compound & functional & remark & formation energy E$_f$ [eV/atom] \\
\hline
amorphous Fe69Co19B7P5 & ML-r2SCAN & a learned potential made the glass & 0.02 \\